Estimated by a model fitted to DFT

## cubic ZrRu(111)/413 MAX phase AlTi4N3(0001) stack
ML-r²SCAN+rVV10 results
ideal work of separation: 4.74 J/m^2

## cubic nickel monoaluminide (110)/β-TeO3(01-12) stack
ML-r²SCAN+rVV10 results
remark: this method failed a lab check: work of separation
ideal work of separation: 4.66 J/m^2

## hexagonal manganese arsenide (10-10)/η′-Cu6Sn5(001) stack
ML-r²SCAN+rVV10 results
ideal work of separation: 1.71 J/m^2

## tetragonal Ta3B2(111)/tetragonal Bi2OS2(001) stack
ML-r²SCAN+rVV10 results
remark: this method failed a lab check: work of separation
ideal work of separation: 2.66 J/m^2

## P-3m1 HfS2(0001) on R-3m KTbS2(0001)
ML-r²SCAN+rVV10 results
ideal work of separation: 0.29 J/m^2

## tetragonal Ta2Ni(110)/hexagonal sodium arsenide (10-10) stack
ML-r²SCAN+rVV10 results
remark: this method failed a lab check: work of separation
ideal work of separation: 1.81 J/m^2

## I4/mmm Sr3Ti2O7(001) on Fm-3m KCl(100)
ML-r²SCAN+rVV10 results
ideal work of separation: 0.34 J/m^2

## tetragonal strontium disulfide (112)/tetragonal strontium hydride chloride (001) stack
ML-r²SCAN+rVV10 results
ideal work of separation: 0.32 J/m^2

## defect chalcopyrite zinc aluminum telluride (100)/stannite silver zinc tin sulfide (001) stack
ML-r²SCAN+rVV10 results
ideal work of separation: 0.32 J/m^2

## L12 ScRh3(111)/monoclinic molybdenum dioxide (10-1) stack
ML-r²SCAN+rVV10 results
ideal work of separation: 2.93 J/m^2

## tetragonal ditantalum silicide (101)/bcc lithium(100) stack
ML-r²SCAN+rVV10 results
ideal work of separation: 2.22 J/m^2

## 413 MAX phase AlTi4N3(0001)/zinc-blende aluminum antimonide (100) stack
ML-r²SCAN+rVV10 results
remark: this method failed a lab check: work of separation
ideal work of separation: 2.89 J/m^2

## cubic tantalum nitride (100)/α-Po(100) stack
ML-r²SCAN+rVV10 results
ideal work of separation: 1.19 J/m^2

## cubic zirconium oxysulfide (110)/tetragonal zinc germanium arsenide (110) stack
ML-r²SCAN+rVV10 results
ideal work of separation: 1.14 J/m^2

## orthorhombic Ba3P4(100)/cubic germanium telluride (100) stack
ML-r²SCAN+rVV10 results
ideal work of separation: 0.96 J/m^2

## orthorhombic Ir2Si(001)/A15 Nb3Au(100) stack
ML-r²SCAN+rVV10 results
ideal work of separation: 4.66 J/m^2

## beryllium(0001)/ε-TaN-type tantalum nitride (11−20)
ML-r²SCAN+rVV10 results
remark: this method has passed no lab check, and failed one on pairs that react
ideal work of separation: 1.95 J/m^2

## cubic silver hexafluoroantimonate (110)/cubic rubidium oxide (110) stack
ML-r²SCAN+rVV10 results
ideal work of separation: 1.03 J/m^2

## cubic calcium oxide (100)/hexagonal barium nickelate (11-20) stack
ML-r²SCAN+rVV10 results
ideal work of separation: 0.82 J/m^2

## orthorhombic chromium monoboride (010)/cubic boron phosphide (110) stack
ML-r²SCAN+rVV10 results
remark: this method failed a lab check: work of separation
ideal work of separation: 3.19 J/m^2

## cubic trivanadium silicide (110)/cubic zirconium nitride (100) stack
ML-r²SCAN+rVV10 results
ideal work of separation: 3.38 J/m^2

## Fm-3m Au(110) on Pm-3m BaZrO3(110)
ML-r²SCAN+rVV10 results
remark: this method failed a lab check: work of separation
ideal work of separation: 1.07 J/m^2

## Ce(111) on MgSiN2(100) (β-NaFeO2 structure)
ML-r²SCAN+rVV10 results
remark: this method failed its lab check
ideal work of separation: 2.26 J/m^2

## titanium disilicide (010) [Cmcm]/monoclinic zinc metavanadate (001) stack
ML-r²SCAN+rVV10 results
remark: this method failed a lab check: work of separation
ideal work of separation: 1.99 J/m^2

## tetragonal dinickel boride (101)/orthorhombic ZrPtGe(100) stack
ML-r²SCAN+rVV10 results
ideal work of separation: 4.41 J/m^2

## P4/nmm LaOCl(001) on R-3m NaErS2(10-14)
ML-r²SCAN+rVV10 results
ideal work of separation: 0.63 J/m^2

## tetragonal terbium oxytelluride (103)/tetragonal bismuth oxytelluride (103) stack
ML-r²SCAN+rVV10 results
ideal work of separation: 1.29 J/m^2

## rhombohedral Ti5Al2C3(0001)/rhombohedral LaCuO3(11-20) stack
ML-r²SCAN+rVV10 results
ideal work of separation: 7.27 J/m^2

## pyrochlore bismuth iridate (100)/orthorhombic K2PtS2(001) stack
ML-r²SCAN+rVV10 results
remark: this method failed a lab check: work of separation
ideal work of separation: 0.88 J/m^2

## hexagonal zinc(0001)/bcc tungsten(110) stack
ML-r²SCAN+rVV10 results
ideal work of separation: 3.1 J/m^2

## trigonal Sb2Te(0001)/α-Li3N(11-20) stack
ML-r²SCAN+rVV10 results
remark: this method failed a lab check: work of separation
ideal work of separation: 0.67 J/m^2

## cubic TbHg(100)/orthorhombic Cu2SnTe3(101) stack
ML-r²SCAN+rVV10 results
ideal work of separation: 1.97 J/m^2